Surrogate-model predictions for real and hypothetical materials (not first-principles results):

Sr2YPt2 (P4/mbm) by ML-DFT (r2SCAN) => reflectance (650 nm) 48.8 %